# Surrogate-model predictions for real and hypothetical materials (not calculations)

TaFeB [#186], Fe_Ta + Ta_Fe antisite pair, charge: 0 | ML-r²SCAN | swap energy ΔE_swap for two nearby atoms: 2.2 eV
BaPbO2 [P21/c], at 300 K | ML-r²SCAN | lattice thermal conductivity κ_pure of isotopically pure material: 1.2 W m⁻¹ K⁻¹
NbW₂Cr [#216] | ML-r²SCAN | plasma frequency: 6.2 eV
monolayer BiOCl on Sb(0001) | ML-r2SCAN+rVV10 with HSE06 band edges (remark: this method failed a lab check) | n-type barrier height: 0.0 eV
TaPt3 on diamond(001) | ML-r2SCAN with HSE06 band edges (remark: this method failed a lab check) | n-type barrier height: 4.3 eV
Y₃Pd₂Au₉ [#71] | ML-r2SCAN, quasi-harmonic to first order | average linear CTE at 300 K (r2SCAN): 15 10⁻⁶/K
CaNbSbO6 [P-31c], C on O's site, in the growth that favours it most | ML-r2SCAN with HSE06 band edges (remark: further charges may be stable) | defect formation enthalpy with the Fermi energy at midgap: 4.1 eV
Zr₂Ge₃Si [#51] | ML-r²SCAN | mean linear CTE at 300 K: 10 10⁻⁶/K
PbZr0.25Sn0.75O3/SrSnO3 on K0.5Ag0.5TaO3(001) | an ML model of a dielectric-dependent hybrid+SOC (remark: this method failed a lab check) | valence band step from SrSnO₃ to PbZr₀.₂₅Sn₀.₇₅O₃: 1.3 eV
amorphous Nb59Hf29Si7Al5 oxide | ML-r²SCAN (remark: a learned potential made the glass) | dielectric constant κ (static): 18
Ac₅B₂N₅ [#44] | ML-r²SCAN | estimated band-gap energy: 0.0 eV
AlAsSb (Sb content 87.5%)/InGaSb (In content 6.25%) on a (001) Al₀.₈₁₂₅Ga₀.₁₈₇₅Sb substrate | ML-HSE06+SOC (remark: this method failed a lab check) | valence band step from In₀.₀₆₂₅Ga₀.₉₃₇₅Sb to AlAs₀.₁₂₅Sb₀.₈₇₅: -0.5 eV
β-(Al₀.₃₇₅Ga₀.₆₂₅)₂O₃/β-Al₀.₇₅In₀.₂₅GaO₃ on a (010) β-Lu₂O₃ substrate | an ML model of a dielectric-dependent hybrid+SOC (remark: this method failed a lab check) | conduction band step from β-Al₀.₇₅Ga₁.₂₅O₃ to β-Al₀.₇₅In₀.₂₅GaO₃: -0.2 eV
amorphous Zn0.9Hf0.1O1.1 on AlGaAs2 | ML-r2SCAN with hybrid band edges (remark: a learned potential made the glass; this method failed a lab check) | electron barrier height: -0.9 eV
Si₀.₁₈₇₅Ge₀.₇₅Sn₀.₀₆₂₅/ZnCdS (Zn content 37.5%) on a (110) Si₀.₂₅Ge₀.₇₅ substrate | ML-HSE06+SOC (remark: this method failed a lab check) | valence band step from Zn₀.₃₇₅Cd₀.₆₂₅S to Si₀.₁₈₇₅Ge₀.₇₅Sn₀.₀₆₂₅: 2.0 eV
Y₂Pt₃Si₅ [#72], Pt_Y + Y_Pt antisite pair, charge: 0 | ML-r²SCAN | swap energy ΔE_swap for two nearby atoms: 3.8 eV
BaY₂ZnO₅ [#62], 300 K | ML-r²SCAN | lattice thermal conductivity κ_pure of isotopically pure material: 4 W m⁻¹ K⁻¹
Cu(111)/ZrSi(210) stack | ML-r2SCAN+rVV10 (remark: this method failed a lab check) | W_sep: 2.9 J/m2
amorphous La₀.₆₃Si₀.₃Ti₀.₀₇O₁.₆₉ | ML-r²SCAN (remark: a learned potential made the glass) | dielectric constant κ (static): 18
amorphous silicon aluminum zirconium boron oxynitride (Al/(Si+Al+Zr+B) = 0.27, Zr/(Si+Al+Zr+B) = 0.07, B/(Si+Al+Zr+B) = 0.06, N/(N+O) = 0.45) | ML-r2SCAN+rVV10 (remark: a learned potential made the glass) | mass density: 3.0 g cm⁻³
CsGa₄H₁₂F₃ [#160] | ML-HSE06 | estimated band-gap energy: 5.2 eV
MoOsSi [Pnma] | ML-r²SCAN | B0: 283 GPa
MgCd₂Te₃ (010) surface [#9] | ML-r2SCAN+rVV10 | IP: 5.8 eV
C₁₆H₁₆O₅S [#2], Br_O defect | ML-HSE06 (remark: further charges may be stable) | donor level (+/0) above Ev: 1.2 eV